Output of a DFT surrogate for possibly hypothetical materials (not simulated directly):

ML-DFT (r2SCAN) gives PdSn3O8 (R-3m, #166) a mean lattice thermal conductivity with one isotope of each element at 300 K by the Boltzmann equation in r2SCAN of 34 W/(m K). ML-r2SCAN+rVV10 gives Ba2InAsTe2 (Pnma, #62) (temperature: 300) a mean lattice thermal conductivity with one isotope of each element at 300 K by the Boltzmann equation in r2SCAN of 1.24 W/(m K). ML-DFT (r2SCAN) predicts that Tl4Al6O12S (C2, #5) has a mean lattice thermal conductivity with one isotope of each element at 300 K by the Boltzmann equation in r2SCAN of 1.14 W/(m K). ML-DFT (r2SCAN) gives Al2GeSe (P-4m2) a mean lattice thermal conductivity with one isotope of each element at 300 K by the Boltzmann equation in r2SCAN of 36 W/(m K). ML-DFT (r2SCAN) predicts that Ca2BN2H (P21/m, #11) (T = 300 K) has an isotopically pure lattice thermal conductivity of 4.8 W/(m K). ML-r2SCAN+rVV10 gives ArK2AlGaSn4 (I-4) a mean lattice thermal conductivity with one isotope of each element at 300 K by the Boltzmann equation in r2SCAN of 1.12 W/(m K). ML-r2SCAN+U predicts that Li3Co2ScO6 (C2/m, #12) (T = 300 K) has an isotopically pure lattice thermal conductivity of 9.1 W/(m K). ML-DFT (r2SCAN) gives Na2PdH2F8 (C2/m) (at 300 K) an isotopically pure lattice thermal conductivity of 1.58 W/(m K). ML-r2SCAN+rVV10 gives CaInAlSe4 (P4/nbm, #125) (T = 300 K) an isotopically pure lattice thermal conductivity of 1.80 W/(m K). ML-DFT (r2SCAN) gives BeGaAlO4 (R-3, #148) (T = 300 K) an isotopically pure lattice thermal conductivity of 18.1 W/(m K). ML-DFT (r2SCAN) predicts that KNaYTaO5 (P4/nmm, #129) (T = 300 K) has an isotopically pure lattice thermal conductivity of 2.82 W/(m K). ML-DFT (r2SCAN) predicts that Sr3In(BO3)3 (R-3, #148) (T = 300 K) has an isotopically pure lattice thermal conductivity of 1.83 W/(m K). ML-DFT (r2SCAN) gives Ac3VO7 (P63, #173) (T = 300 K) an isotopically pure lattice thermal conductivity of 1.81 W/(m K). ML-DFT (r2SCAN) gives LaRhSO6 (P-31c, #163) (T = 300 K) an isotopically pure lattice thermal conductivity of 6.5 W/(m K). ML-r2SCAN+U predicts that CuAlF5 (Immm, #71) (T = 300 K) has an isotopically pure lattice thermal conductivity of 5.6 W/(m K). ML-DFT (r2SCAN) gives Ho3CuO4 (P21/c, #14) (T = 300 K) an isotopically pure lattice thermal conductivity of 4.9 W/(m K).